## Cu₁₆Ag₃Pt₄Rh₂O₈ (Immm, #71)
ML-r2SCAN meta-GGA results
DOS at E_F: 0.30 per eV per atom

## Sc₉Ni₂ (Immm, #71)
ML-r2SCAN meta-GGA results
DOS at E_F: 1.0 per eV per atom

## Fe₂CuAgRu₄ (Fm3̄m, #225)
ML-r2SCAN meta-GGA results
DOS at E_F: 0.8 per eV per atom

## La₇Ca₂ (P3̄1m, #162)
ML-r2SCAN meta-GGA results
DOS at E_F: 1.1 per eV per atom

## Sm₃Sc₂Se₅ (R3̄, #148)
ML-r2SCAN meta-GGA results
DOS at E_F: 0.55 per eV per atom

## Ti₂CrPd₉ (P4/mmm, #123)
ML-r2SCAN meta-GGA results
DOS at E_F: 0.57 per eV per atom

## HfPS (C2/m, #12)
ML-r2SCAN meta-GGA results
DOS at E_F: 0.11 per eV per atom

## Cu₅PSe₆ (C2/m, #12)
ML-r2SCAN meta-GGA results
DOS at E_F: 0.50 per eV per atom

## Pt₄Cu₃ (C2/m, #12)
ML-r2SCAN meta-GGA results
DOS at E_F: 0.68 per eV per atom

## Pd₃Ru₃PtAu₁₇ (C2/m, #12)
ML-r2SCAN meta-GGA results
DOS at E_F: 0.51 per eV per atom

## Hf₃Mo₃B₄ (Amm2, #38)
ML-r2SCAN meta-GGA results
DOS at E_F: 0.30 per eV per atom

## Sc₃Rh₃Al₂ (P6₃/mcm, #193)
ML-r2SCAN meta-GGA results
DOS at E_F: 0.60 per eV per atom

## LaMgCu₄Al₂ (R3̄m, #166)
ML-r2SCAN meta-GGA results
DOS at E_F: 0.49 per eV per atom

## Ca₂AuSn (Fm3̄m, #225)
ML-r2SCAN meta-GGA results
DOS at E_F: 0.49 per eV per atom

## NbNaP (Pnma)
ML-r2SCAN meta-GGA results
DOS at E_F: 0.36 per eV per atom

## YSc₂HfSb₂ (Pmm2, #25)
ML-r2SCAN meta-GGA results
DOS at E_F: 0.7 per eV per atom